Machine-learning estimates, not calculations

formula, symmetry, case, functional, remark, result
zinc-blende GaP, -, Se on P's site next to a vacancy of P, estimated HSE06, -, binding energy (positive if they attract) (Se_P(+1) + v_P(-2) → Se_P–v_P(-1)) 0.97 eV
bulk 2H-MoS2, -, single Ga atom replacing S directly beside a single O atom replacing S, ML-estimated HSE06, -, pair binding energy at total charge 0 0.26 eV
Si, Fd-3m, "interstitial Cl diffusion, diamond-cubic, charge -1", ML-HSE06, -, energy barrier for diffusion (excluding formation) 1.2 eV
"crystalline InGaZnO4, with Ga and Zn ordered in rows", -, Sn on the Zn site beside Hf at a Zn site, ML-HSE06, -, charge-neutral pair binding energy -0.17 eV
low quartz (SiO2), -, complex of the Na-on-Si substitution and one Hf atom in place of a host Si atom at nearest-neighbour separation, ML-HSE06, -, binding energy (positive if they attract) (Hf_Si(0) + Na_Si(-3) → Hf_Si–Na_Si(-3)) 0.24 eV
polar orthorhombic HfO2, -, nearest-neighbor pair of Nb substituting for Hf and C on the Hf site, ML-predicted HSE06, -, complex binding energy with E_F at the host's own trapped hole's level 0.24 eV
C, Fd-3m, nearest-neighbour configuration of the Te-on-C substitution and interstitial Li, ML-predicted HSE06, shallow levels aren't counted, transition level above valence band (+1/0) 4 eV
m-ZrO2, -, Te-on-O substitution and one Nb atom in place of a host Zr atom side by side, ML-estimated HSE06, -, binding energy (positive if they attract) (Fermi level at the conduction band's bottom) 0.66 eV
SiC, F-43m, "interstitially diffusing Ta [+2], 3C", estimated r2SCAN, -, hopping barrier for long-range diffusion 1.83 eV
orthorhombic Si2N2O, -, V_Si defect in the first coordination shell of Y occupying one Si site, ML-predicted HSE06, -, fixed-charge binding energy (q = -3) 0.31 eV
zinc-blende InP, -, V_In defect paired with a single C interstitial at nearest-neighbour distance, estimated HSE06, -, binding energy (positive if they attract) (between neutral defects) 3.24 eV
wurtzite ZnO, -, Re on Zn's site next to interstitial Zn, ML-estimated HSE06, -, energy gain upon Re_Zn(+1) + Zn_i(+2) + 2 e⁻ → Re_Zn–Zn_i(+1) 0.26 eV
wurtzite GaN, P63mc, Br_N-Ga_i complex, ML-HSE06, -, charge-neutral pair binding energy 0.5 eV
HfZrO4, Pc, "single K atom replacing Hf as a nearest neighbour of W at a site normally held by Hf, an ordered alloy", estimated HSE06, -, binding energy associated with K_Hf(-3) + W_Hf(-3) → K_Hf–W_Hf(-6) -0.89 eV
germanium, -, complex of the Y-on-Ge substitution and the O_Ge substitutional defect at nearest-neighbour separation, surrogate HSE06, -, fixed-charge binding energy for O_Ge(+2) + Y_Ge(-1) → O_Ge–Y_Ge(+1) 2.19 eV
MgO, Fm-3m, B-on-Mg substitution and the I-on-O substitution on neighbouring sites, ML-predicted HSE06, -, reaction energy gain for B_Mg(+1) + I_O(+3) → B_Mg–I_O(+4) 1.25 eV
rutile GeO2, -, "Cr in interstitial configuration, q = +1", ML-r2SCAN, -, migration barrier 0.57 eV
θ-Al2O3, -, As on O's site next to Hf on Al's site, ML-HSE06, -, binding energy of the complex formed via As_O(-1) + Hf_Al(+1) → As_O–Hf_Al(0) 1 eV
rock-salt TiN, -, Co_N + V_N complex, surrogate r2SCAN, -, long-range migration barrier 3.72 eV
wurtzite BeO, -, Li-on-Be substitution and one S atom in place of a host O atom side by side, ML-estimated HSE06, -, neutral complex dissociation energy 1.84 eV
bixbyite Sc2O3, -, Br_O with a neighbouring V_O [+3], ML-estimated HSE06, -, migration energy 2.05 eV
β-Si3N4, -, empty Si lattice site paired with one Ga atom in place of a host Si atom at nearest-neighbour distance, ML-predicted HSE06, -, binding energy (positive if they attract) (between neutral defects) 0.87 eV
rutile SnO2, P42/mnm, As on Sn's site next to Si on Sn's site, ML-HSE06, -, binding energy at E_F = the valence band's top 0.06 eV
tungstenite (WS2), P63/mmc, Ti_W-Y_W complex, surrogate HSE06, shallow levels aren't counted, thermodynamic -2/-3 level above the valence band 1.39 eV
rhombohedral LaAlO3, -, N_i interstitial beside Na in place of one La atom, ML-HSE06, -, association energy for Na_La(-1) + N_i(+2) → Na_La–N_i(+1) 2.1 eV
cubic BAs, F-43m, one Se atom in place of a host As atom directly beside As substituting for B, ML-estimated HSE06, -, binding energy (positive if they attract) (As_B(0) + Se_As(+1) → As_B–Se_As(+1)) 0.85 eV
CdTe, -, "0 state of mobile interstitial Mn, zinc-blende", ML-estimated HSE06, -, kinetic barrier to long-range diffusion 0.49 eV
cuprite Cu2O, -, substitutional Ga on the Cu sublattice next to Zr substituting for Cu, ML-HSE06, -, binding energy (positive if they attract) (Ga_Cu(+1) + Zr_Cu(+1) → Ga_Cu–Zr_Cu(+2)) -0.36 eV
bulk hexagonal BN, -, Ga-on-B substitution as a nearest neighbour of Zn substituting for B, surrogate HSE06, -, "complex binding energy, Ga_B(0) + Zn_B(0) → Ga_B–Zn_B(0) 0.26 eV"
bixbyite Y2O3, -, "B on interstitial sites, q = +3", ML-r2SCAN, -, diffusion barrier 1.89 eV
monoclinic Ga2O3, -, Mo on Ga's site next to Na on Ga's site, ML-predicted HSE06, -, Fermi-level-dependent binding energy at the host's own trapped hole's level 0.31 eV
zinc-blende GaSb, -, single F atom replacing Sb and Re occupying one Ga site on neighbouring sites, surrogate HSE06, -, binding energy with pair and constituents neutral 0.96 eV